Surrogate-model predictions

| formula | functional | remark | W_sep [J/m²] |
|---|---|---|---|
| cubic YMg(100) on top of cubic PbS(100) | ML-r2SCAN+rVV10 | this method failed a lab check: work of separation | 2.73 |
| I4/m Nb4N5(100) on R-3m CuRhO2(10-14) | ML-r2SCAN+rVV10 | this method failed a lab check: work of separation | 3.45 |
| F-43m AlAs(111)A on R-3m Ba2NF(0001) | ML-r2SCAN+rVV10 | - | 1.34 |
| orthorhombic Mo₂C(010) on top of CsCl-type YbIn(111) | ML-r2SCAN+rVV10 | - | 3.12 |
| rhombohedral KPrTe₂(0001) on top of rhombohedral InSe(0001) | ML-r2SCAN+rVV10 | - | 0.23 |
| Ag(111) on TiAl-ended Ti3AlN(001) (antiperovskite structure) | ML-r2SCAN+rVV10 | this method has passed no lab check, and failed one on pairs that react | 2.36 |
| cubic Nb₃Pt(100) on top of cubic C(100) | ML-r2SCAN+rVV10 | this method failed a lab check: work of separation | 5.19 |
| Fm-3m Cu(110) on I4mm BaSrTi2O6(100) [perovskite (110)] | ML-r2SCAN+rVV10 | this method failed a lab check: work of separation | 1.04 |